compound; space group; method; product of bulk resistivity and mean free path (ρ0λ) along the optimal axis [×10⁻¹⁶ Ω m²]
Ca2SbIr4Pd; R-3m; ML-DFT (r2SCAN); 14.9
RuSe6V3; P6_322, #182; ML-DFT (r2SCAN); 111
ScPd4Sb3; P4/mmm; ML-DFT (r2SCAN); 12.6
Ir2WO7; P21; ML-DFT (r2SCAN); 30.9
O2Sb4Si; Cmcm, #63; ML-DFT (r2SCAN); 50.3
AlCo4Ga3Rh; C2/m, #12; ML-DFT (r2SCAN); 14.3
Ho2Rh3Zn5; Cmc21; ML-DFT (r2SCAN); 12.2
Pd2Rh2Ir2ZnAl; P-4m2; ML-DFT (r2SCAN); 8.5